Estimates from a network trained on simulations for materials that may not exist

MnIr2Zn [Fm-3m] / ML-r2SCAN / plasmonic quality −ε1/ε2 at 633 nm: 0.01
Ba3RhIr2ZnIn2 [Amm2] / ML-r2SCAN / plasmonic quality −ε1/ε2 at 633 nm: 0.11
ScZr2Rh [Immm] / ML-r2SCAN / plasmonic quality −ε1/ε2 at 633 nm: 0.13
Sc8Al4Zn12Ga4Ag3Au9 [Pma2] / ML-r2SCAN / plasmonic quality −ε1/ε2 at 633 nm: 0.20
SrNi2Sb2As [R3m] / ML-r2SCAN / plasmonic quality −ε1/ε2 at 633 nm: 0.24
Sc2Ag5Ga3 [P-4m2] / ML-r2SCAN / plasmonic quality −ε1/ε2 at 633 nm: 0.56
Cu7Te [Fm-3m] / ML-r2SCAN / plasmonic quality −ε1/ε2 at 633 nm: 0.83
Mg2In3Ni2Pt12 [P4/mmm] / ML-r2SCAN / plasmonic quality −ε1/ε2 at 633 nm: 0.36
Cu24Ge3SbPt12 [Cmmm] / ML-r2SCAN+rVV10 / plasmonic quality −ε1/ε2 at 633 nm: 0.38
BaSrHf3Zn2Pd16 [P-4m2] / ML-r2SCAN / plasmonic quality −ε1/ε2 at 633 nm: 0.00
La9Sc3AlPPd4 [C2/c] / ML-r2SCAN / plasmonic quality −ε1/ε2 at 633 nm: 0.25
Nb3Ir2Bi3 [P-62m] / ML-r2SCAN / plasmonic quality −ε1/ε2 at 633 nm: 0.02
Nb15Fe8Ru2Rh9 [P-62m] / ML-r2SCAN / plasmonic quality −ε1/ε2 at 633 nm: 0.02
Ba2Al3InGe4 [P-4m2] / ML-r2SCAN / plasmonic quality −ε1/ε2 at 633 nm: 0.00
Mg3Sc4Al2 [C2/m] / ML-r2SCAN / plasmonic quality −ε1/ε2 at 633 nm: 0.25
Ba2Sc4Zn3Cu9 [R-3m] / ML-r2SCAN / plasmonic quality −ε1/ε2 at 633 nm: 0.58
Zn8Pt2Cu [Fd-3m] / ML-r2SCAN / plasmonic quality −ε1/ε2 at 633 nm: 0.88
In12Cu7AgPd4 [Pmmm] / ML-r2SCAN / plasmonic quality −ε1/ε2 at 633 nm: 1.02
Y2Mg [I4/mmm] / ML-r2SCAN / plasmonic quality −ε1/ε2 at 633 nm: 0.11
LaPdAl [Imm2] / ML-r2SCAN / plasmonic quality −ε1/ε2 at 633 nm: 0.16
Sr3In11 [Immm] / ML-r2SCAN / plasmonic quality −ε1/ε2 at 633 nm: 0.30
Pt2CuTb [P4/mmm] / ML-r2SCAN / plasmonic quality −ε1/ε2 at 633 nm: 0.05
Ni12Hf3Ag [P4/mmm] / ML-r2SCAN / plasmonic quality −ε1/ε2 at 633 nm: 0.08
Ba3Zn2Si2Rh4Au6 [P312] / ML-r2SCAN / plasmonic quality −ε1/ε2 at 633 nm: 0.11
Zr2Pd4Pt3 [C2/m] / ML-r2SCAN / plasmonic quality −ε1/ε2 at 633 nm: 0.00
LaHfP2 [P4/nmm] / ML-r2SCAN / plasmonic quality −ε1/ε2 at 633 nm: 0.02
Ir6CuAl [P4/mmm] / ML-r2SCAN / plasmonic quality −ε1/ε2 at 633 nm: 0.44
TiAu6Ga2 [P-3m1] / ML-r2SCAN / plasmonic quality −ε1/ε2 at 633 nm: 0.22
Ag3AuSn [C2/m] / ML-r2SCAN / plasmonic quality −ε1/ε2 at 633 nm: 1.02
Ca2ScPt2 [C2/c] / ML-r2SCAN / plasmonic quality −ε1/ε2 at 633 nm: 0.31
Sc5Pd4Ni [P4/mmm] / ML-r2SCAN / plasmonic quality −ε1/ε2 at 633 nm: 0.74
LaSn2PtIn [I4mm] / ML-r2SCAN / plasmonic quality −ε1/ε2 at 633 nm: 0.09